Estimated by a model fitted to DFT

We ran estimated r²SCAN+rVV10 on tetragonal Pt₃Ge(112) with a hexagonal Ti₂AlC(0001) overlayer and found that its interface separation energy is 5.21 J m⁻².
We ran estimated r²SCAN+rVV10 on cubic Ba₂MgWO₆(100) with a tetragonal Ga₂AsP(100) [zincblende (110)] overlayer and found that its interface separation energy is 0.92 J m⁻².
When tetragonal Si₃Ge(210) [diamond structure (310)] with a trigonal HfTe₂(0001) overlayer is calculated with estimated r²SCAN+rVV10 (remark: this method failed a lab check: work of separation), the interface separation energy is 0.52 J m⁻².
When Fm-3m Co(100) on I-42m Zr3GeO8(001) is calculated with estimated r²SCAN+rVV10 (remark: this method failed a lab check: work of separation), the interface separation energy is 1.82 J m⁻².
We ran estimated r²SCAN+rVV10 on cubic MgSe(100) with a defect chalcopyrite ZnIn₂Te₄(100) overlayer and found that its interface separation energy is 0.18 J m⁻².
When tetragonal PdS(110) with a cubic MgAg(110) overlayer is calculated with estimated r²SCAN+rVV10 (remark: this method failed a lab check: work of separation), the interface separation energy is 1.94 J m⁻².
When matlockite-type BaHCl(101) with an orthorhombic ThS₂(100) overlayer is calculated with estimated r²SCAN+rVV10, the interface separation energy is 0.8 J m⁻².
We ran estimated r²SCAN+rVV10 on orthorhombic GaO₂H(100) with a hexagonal Ti₂GaC(10-10) overlayer (remark: this method failed a lab check: work of separation) and found that its interface separation energy is 1.3 J m⁻².
When TiAl(101) on W2B(101) (CuAl2 structure) is calculated with estimated r²SCAN+rVV10 (remark: this method has passed no lab check, and failed one on pairs that react), the work of interfacial separation per unit area is 4.47 J m⁻².
We ran estimated r²SCAN+rVV10 on hexagonal YGa₂(0001) with a tetragonal MnPd(110) overlayer and found that its interface separation energy is 2.94 J m⁻².
When I4/mcm Ta2Si(112) on Fd-3m YNi2(111) is calculated with estimated r²SCAN+rVV10, the interface separation energy is 4.38 J m⁻².
We ran estimated r²SCAN+rVV10 on orthorhombic Ba₃P₄(110) with a B3 AlSb(100) overlayer and found that its interface separation energy is 1.19 J m⁻².
When tetragonal Ba₂SnO₄(001) with a B2 PrHg(100) overlayer is calculated with estimated r²SCAN+rVV10 (remark: this method failed a lab check: work of separation), the interface separation energy is 1.24 J m⁻².
We ran estimated r²SCAN+rVV10 on I4/mmm VNi3(112) on I-42d CuInS2(101) (remark: this method failed a lab check: work of separation) and found that its interface separation energy is 2.46 J m⁻².
When Pnma GdGaO3(100) on Fd-3m Si(110) is calculated with estimated r²SCAN+rVV10, the interface separation energy is 2.02 J m⁻².
When β-BiF₃(010) with a B2 LiTl(100) overlayer is calculated with estimated r²SCAN+rVV10 (remark: this method failed a lab check: work of separation), the interface separation energy is 1.25 J m⁻².